Estimated by a model fitted to DFT

At the surrogate r²SCAN+rVV10 level, Pm-3m Mg3NF3(100) on P42/nmc ZrO2(001) shows a work per unit area to separate the interface into two free surfaces of 1.11 J m⁻².
According to surrogate r²SCAN+rVV10, R-3m Y2C(10-14) on top of Fm-3m PbSe(110) (remark: this method failed a lab check: work of separation) has a work per unit area to separate the interface into two free surfaces of 1.67 J m⁻².
At the surrogate r²SCAN+rVV10 level, R-3m PdCoO2(01-15) on top of Fm-3m Co2MnGa(100) shows a work per unit area to separate the interface into two free surfaces of 3.88 J m⁻².
According to surrogate r²SCAN+rVV10, Fm-3m Pt(100) on top of Pm-3n Mo3Si(100) has a work per unit area to separate the interface into two free surfaces of 5.35 J m⁻².
According to surrogate r²SCAN+rVV10, R-3c Ni3C(11-23) on top of I-42d SiO2(110) (remark: this method failed a lab check: work of separation) has a work per unit area to separate the interface into two free surfaces of 1.69 J m⁻².
According to surrogate r²SCAN+rVV10, I4/mmm Y2BiO2(001) on top of Pbam Bi2Al4O9(010) (remark: this method failed a lab check: work of separation) has a work per unit area to separate the interface into two free surfaces of 1.42 J m⁻².
According to surrogate r²SCAN+rVV10, Pm-3m NdHg(110) on top of I41/a BaWO4(001) (remark: this method failed a lab check: work of separation) has a work per unit area to separate the interface into two free surfaces of 0.89 J m⁻².
According to surrogate r²SCAN+rVV10, Pm-3m Ni3Ge(110) on top of Pm-3m KHgF3(110) (remark: this method failed a lab check: work of separation) has a work per unit area to separate the interface into two free surfaces of 2.29 J m⁻².